Learned estimates of DFT results for known or invented materials (not calculations)

an ML model of a dielectric-dependent hybrid + spin-orbit coupling gives the β-Al₁.₅Ga₀.₅O₃/β-Ga₂O₃ interface (substrate: β-Ga₂O₃(001)) (remark: this method failed a lab check) a barrier height for electrons going from β-Al₁.₅Ga₀.₅O₃ to β-Ga₂O₃ of -1.27 eV. an ML model of a dielectric-dependent hybrid + spin-orbit coupling predicts that the SrSnO₃/LaScO₃ interface (substrate: SrHfO₃(001)) (remark: this method failed a lab check) has a barrier height for electrons going from SrSnO₃ to LaScO₃ of 2.65 eV.